These calculated values have been blurred a little, so none is exact

1. monoclinic HfO2, La on the Hf site next to Nb at a Hf site: approximate HSE06 binding energy (positive if they attract) (La_Hf(-1) + Nb_Hf(0) → La_Hf–Nb_Hf(-1)) 0.14 eV
2. wurtzite ZnO, Na substituting for Zn beside Li at a Zn site: approximate HSE06 (remark: Li_Zn probably holds its hole too weakly here; a level of Na_Zn may be missing) binding energy (positive if they attract) (Fermi level at mid-gap) -0.51 eV
3. wurtzite AlN, nearest-neighbour pair of the Li-on-Al substitution and Be occupying one Al site: approximate HSE06 pair binding energy for a Fermi level at the valence band's top 0.21 eV
4. monoclinic ZrO2, Mg_Zr-Y_Zr pair: approximate HSE06 binding energy (positive if they attract) (between neutral defects) 1.12 eV
5. β-Si3N4, complex of Ge at a Si site and an O atom occupying a N site: approximate HSE06 energy lowering upon pairing, Ge_Si(0) + O_N(+1) → Ge_Si–O_N(+1) 0.25 eV
6. anatase (TiO2), substitutional Mg on the Ti site with substitutional Mg on the Ti site as its nearest neighbour: approximate HSE06 (remark: the host may rearrange around Mg_Ti–Mg_Ti(0)) charge-neutral pair binding energy 0.93 eV
7. 4H-SiC, Al on Si's site next to Mg on Si's site: approximate HSE06 binding energy in the neutral charge state 0.56 eV
8. zinc-blende CdTe, single Cd vacancy immediately neighbouring a vacancy left by a missing Cd atom: approximate HSE06 (remark: v_Cd–v_Cd(0) can rearrange into a lower defect; the host may rearrange around v_Cd–v_Cd(0); v_Cd–v_Cd can rearrange into a lower defect) binding energy when E_F lies at mid-gap 0.16 eV